ML estimates for materials that may not exist (not simulated directly):

[ML-r²SCAN with HSE06 band edges] rhombohedral copper aluminum oxide CuAlO2 [No. 166], Mg replacing Cu (remark: further charges may be stable): (+/0) thermodynamic transition level above the valence band edge = 2.6 eV
[ML-r²SCAN+rVV10 with HSE06 band edges] orthorhombic potassium silver antimonide K2AgSb [No. 63], La replacing K (remark: further charges may be stable): (+/0) thermodynamic transition level above the valence band edge = 1.5 eV
[ML-HSE06] monoclinic C10H15NO3 [No. 4], H self-interstitial (remark: further charges may be stable): (+/0) thermodynamic transition level above the valence band edge = 2.6 eV
[ML-r²SCAN+rVV10 with HSE06 band edges] tetragonal silver cadmium aluminum selenide AgCd2AlSe4 [No. 121], Fe replacing Cd (remark: further charges may be stable): (+/0) thermodynamic transition level above the valence band edge = 0.5 eV
[ML-r²SCAN with HSE06 band edges] monoclinic Li3SbO4 [No. 13], Ag replacing Li (remark: further charges may be stable): (+/0) thermodynamic transition level above the valence band edge = 1.9 eV
[ML-HSE06] tetragonal copper magnesium oxide Cu2MgO4 [No. 88], Cl replacing O (remark: further charges may be stable): (+/0) thermodynamic transition level above the valence band edge = 1.7 eV
[ML-r²SCAN with HSE06 band edges] α-Bi2Mo3O12, H in an interstitial position (remark: further charges may be stable): (+/0) thermodynamic transition level above the valence band edge = 2.9 eV
[ML-r2SCAN] monoclinic aluminum oxide Al2O3 [No. 12], Co replacing Al (remark: further charges may be stable): (+/0) thermodynamic transition level above the valence band edge = 1.1 eV
[ML-r²SCAN with HSE06 band edges] α-AlAsO4, N replacing O (remark: further charges may be stable): (+/0) thermodynamic transition level above the valence band edge = 1.4 eV
[ML-r²SCAN+rVV10 with HSE06 band edges] monoclinic Ba2P2Se6 [No. 14], Br replacing Se (remark: further charges may be stable): (+/0) thermodynamic transition level above the valence band edge = 1.5 eV
[ML-DD-RSH-CAM] hexagonal tin sulfide SnS2 [No. 186], In replacing Sn (remark: further charges may be stable): (+/0) thermodynamic transition level above the valence band edge = 0.6 eV
[ML-r²SCAN with HSE06 band edges] SrBe2N2 [I4/mcm], Mg on Sr's site (remark: further charges may be stable): (+/0) thermodynamic transition level above the valence band edge = 0.3 eV
[ML-r²SCAN with HSE06 band edges] CaAl4VAgGeO12 [Pnma], La on Ca's site (remark: further charges may be stable): (+/0) thermodynamic transition level above the valence band edge = 2.9 eV
[ML-HSE06] K2Al2O(OH)6 [Aea2], Al vacancy (remark: further charges may be stable): (+/0) thermodynamic transition level above the valence band edge = 2.1 eV
[ML-HSE06] tetragonal Cu2InBSe4 [No. 82], Sn replacing In (remark: further charges may be stable): (+/0) thermodynamic transition level above the valence band edge = 1.2 eV
[ML-DD-RSH-CAM] AgGaTe2 [I-42d], interstitial Ag (remark: further charges may be stable): (+/0) thermodynamic transition level above the valence band edge = 1.5 eV